These calculated values have been blurred a little, so none is exact

We ran approximate HSE06 on migration of interstitial Sn in ZnO (space group P63mc) (wurtzite, charge +2) and found that its migration barrier (within the (0 0 1) plane) is 1.34 eV. We ran approximate r2SCAN on Li interstitial, q = +1 in HfO2 (space group P21/c) (monoclinic) and found that its energy barrier for diffusion (excluding formation) (within the (1 0 0) plane) is 1.5 eV. We ran approximate r2SCAN on vacancy-mediated Ti diffusion in GaP (space group F-43m) (zinc-blende, on Ga's site, paired with a vacancy of Ga, charge -2) and found that its migration energy (in all three dimensions) is 2.21 eV. When Al migration by the vacancy mechanism in TaC (space group Fm-3m) (rock-salt, on Ta's site, paired with a vacancy of Ta) is calculated with approximate r2SCAN (remark: The lowest form has the vacancy as far from the guest as the definition allows, so they may repel, and be kept together only by the definition), the migration barrier (in all three dimensions) is 4.72 eV. We ran approximate r2SCAN on C_O bound to a nearest-neighbour O vacancy, q = 0 in hafnon, HfSiO4 (remark: In r2SCAN a form with the empty site further from the guest, or the host further rearranged, lies up to 0.8 eV below the lowest compact form) and found that its kinetic barrier to long-range diffusion (along [1 0 0]) is 1.48 eV. When Ti(Y) diffusing via V(Y), q = -2 in rhombohedral YOF is calculated with approximate HSE06 (remark: In r2SCAN the search met a form with two or more host atoms on other elements' sites, 2.3 eV under the path's top; The lowest form's or the saddle's largest moves, in the smaller cell and then in HSE06, add up to over 0.8 Å, so HSE06's value is less sure), the rate-limiting migration barrier (within the (0 0 1) plane) is 2.97 eV. We ran approximate r2SCAN on the interstitial Ru atom carrying total charge 0 in zinc-blende InP (unpaired electrons: 2) and found that its migration barrier (in all three dimensions) is 0.55 eV. When Fe interstitial, q = +2 in wurtzite GaN (unpaired electrons: 4) is calculated with approximate r2SCAN, the kinetic barrier to long-range diffusion (within the (0 0 1) plane) is 0.8 eV. We ran approximate HSE06 on Ti migration by the interstitial mechanism in BAs (space group F-43m) (zinc-blende, charge 0, unpaired electrons: 2) and found that its migration energy (in all three dimensions) is 3.16 eV. When Co migration by the interstitial mechanism in WS2 (space group P63/mmc) (bulk 2H, charge +1, unpaired electrons: 2) is calculated with approximate r2SCAN, the long-range migration barrier (within the (0 0 1) plane) is 0.02 eV. When Li_Zn + V_Zn complex, q = -3 in zinc-blende ZnSe is calculated with approximate r2SCAN (remark: The guest and the vacancy have formal charges of one sign, so they may repel, and be kept together only by the definition), the kinetic barrier to long-range diffusion (in all three dimensions) is 1.04 eV. We ran approximate r2SCAN on Si migration by the interstitial mechanism in Ga2O3 (space group C2/m) (β-phase, charge +4) (remark: In r2SCAN a form with the displaced host atom further from the guest, or the host further rearranged, lies up to 0.2 eV below the lowest compact form) and found that its rate-limiting migration barrier (along [0 0 1]) is 1.48 eV. When the -1 state of B interstitial in wurtzite BeO is calculated with approximate r2SCAN, the migration energy (within the (0 0 1) plane) is 0.96 eV. When In migration by the interstitial mechanism in ZnTe (space group F-43m) (zinc-blende, charge +1) is calculated with approximate HSE06 (remark: The lowest form's or the saddle's largest moves, in the smaller cell and then in HSE06, add up to over 0.8 Å, so HSE06's value is less sure), the rate-limiting migration barrier (in all three dimensions) is 1.11 eV. When titanium migration by the vacancy mechanism in Ag (space group Fm-3m) (fcc, on Ag's site, paired with a vacancy of Ag) is calculated with approximate r2SCAN, the kinetic barrier to long-range diffusion (in all three dimensions) is 0.83 eV. We ran approximate HSE06 on interstitial Sb in charge state +3 in rhombohedral LaAlO3 and found that its activation energy for migration (in all three dimensions) is 1.26 eV.